Estimates, from a fitted model

For each compound: ML-estimated fundamental band gap [electron volts]; ML-estimated shear modulus [GPa]; ML-estimated volume modulus [GPa]
Br1 Cd3 P1 Se4 = 2.34 14.2 32.4
CdSe0.12O0.88 = 1.91 39.2 127
Pnma CaCeS0.06O2.94 = 3.87 57 119
Ag0.8Cs1.2CrO4 = 1.93 10.3 25.8
MgCr2Se4 = 1.41 27.4 74
B2 Mg2 S5 = 3.82 25.2 45.9
HfS1.79Te0.21 = 1.10 25.6 38.5
Bi2 Cd4 I3 = 1.54 10.0 23.5
Ca1 Er2 Mg2 P4 = 1.34 44.6 66
Cmcm KDyCdSe3 = 2.45 16.7 29.4
Al1 Ba2 Sm1 Te5 = 1.42 17.3 32.4
Rb2PtSe2 = 1.62 15.2 34.8
RbH2N0.81I2.19O9 = 3.81 11.2 21.7
Ca1 O4 Zn3 (P6_3mc) = 3.64 33.2 113
CaF0.4H0.6Br = 5.65 21.7 32.8
Bi1 O6 P1 Zn2 = 3.31 40.0 87